A fitted model's guesses

When ML MoS2/Cu3Au(111) is calculated with ML-r2SCAN+rVV10 with HSE06 band edges (remark: this method failed a lab check), the electron barrier is 0.50 eV.
We ran ML-r2SCAN+rVV10 with HSE06 band edges on ML ZrS3/Ru(0001) (remark: this method failed a lab check) and found that its electron barrier is 0.19 eV.
We ran ML-r2SCAN+rVV10 with HSE06 band edges on ML SnS/IrO2(110) (remark: this method failed a lab check) and found that its electron barrier is 1.14 eV.
We ran ML-r2SCAN+rVV10 with HSE06 band edges on ML BiOCl/Mg(10-10) (remark: this method failed a lab check) and found that its electron barrier is -0.52 eV.
When ML Sb2Te3/Sb(01-12) is calculated with ML-r2SCAN+rVV10 with HSE06 band edges (remark: this method failed a lab check), the electron barrier is -0.15 eV.
We ran ML-r2SCAN+rVV10 with HSE06 band edges on monolayer GeS on Ru(11-20) (remark: this method failed a lab check) and found that its electron barrier is 0.91 eV.
When ML SnS2/Pd(110) is calculated with ML-r2SCAN+rVV10 with HSE06 band edges (remark: this method failed a lab check), the electron barrier is 0.39 eV.
We ran ML-r2SCAN+rVV10 with HSE06 band edges on ML HfSe2/HfN(100) (remark: this method failed a lab check) and found that its electron barrier is 0.13 eV.
When ML Bi2Te3/Sn(100) is calculated with ML-r2SCAN+rVV10 with HSE06 band edges (remark: this method failed a lab check), the electron barrier is -0.65 eV.
When monolayer BiOBr on AuAl2(111) is calculated with ML-r2SCAN+rVV10 with HSE06 band edges (remark: this method failed a lab check), the electron barrier is -0.49 eV.
We ran ML-r2SCAN+rVV10 with HSE06 band edges on ML ZrSe3/Cr(100) (remark: this method failed a lab check) and found that its electron barrier is 0.14 eV.
We ran ML-r2SCAN+rVV10 with HSE06 band edges on ML h-BN/TiN(110) (remark: this method failed a lab check) and found that its electron barrier is 1.42 eV.
When monolayer phosphorene on TaN(110) is calculated with ML-r2SCAN+rVV10 with HSE06 band edges (remark: this method failed a lab check), the electron barrier is 0.57 eV.
We ran ML-r2SCAN+rVV10 with HSE06 band edges on ML SnS/Sb(01-12) (remark: this method failed a lab check) and found that its electron barrier is 1.06 eV.
When monolayer WSSe (S side down) on HfTe2 is calculated with ML-r2SCAN+rVV10 with HSE06 band edges (remark: this method failed a lab check), the electron barrier is 0.84 eV.
When ML Bi2Te3/CoSi2(111) is calculated with ML-r2SCAN+rVV10 with HSE06 band edges (remark: this method failed a lab check), the electron barrier is -0.57 eV.
We ran ML-r2SCAN+rVV10 with HSE06 band edges on ML InSe/Zn(0001) (remark: this method failed a lab check) and found that its electron barrier is 0.21 eV.
We ran ML-r2SCAN+rVV10 with HSE06 band edges on ML GaSe/VTe2 (remark: this method failed a lab check) and found that its electron barrier is 1.42 eV.
We ran ML-r2SCAN+rVV10 with HSE06 band edges on monolayer SnSe on HfSiS (remark: this method failed a lab check) and found that its electron barrier is 1.30 eV.
We ran ML-r2SCAN+rVV10 with HSE06 band edges on ML HfS2/In(101) (remark: this method failed a lab check) and found that its electron barrier is 0.24 eV.
We ran ML-r2SCAN+rVV10 with HSE06 band edges on monolayer WS2 on IrTe2 (remark: this method failed a lab check) and found that its electron barrier is 1.10 eV.
We ran ML-r2SCAN+rVV10 with HSE06 band edges on ML MoS2/Pt(110) (remark: this method failed a lab check) and found that its electron barrier is 0.89 eV.
We ran ML-r2SCAN+rVV10 with HSE06 band edges on ML Bi2Se3/Ag(100) (remark: this method failed a lab check) and found that its electron barrier is -0.89 eV.
When monolayer MoSSe (S side down) on VS2 is calculated with ML-r2SCAN+rVV10 with HSE06 band edges (remark: this method failed a lab check), the electron barrier is 1.11 eV.